## cubic Ir (space group Fm-3m), dilute solid solution of manganese
ML-r2SCAN results
solution energy relative to the elemental solute: -0.92 eV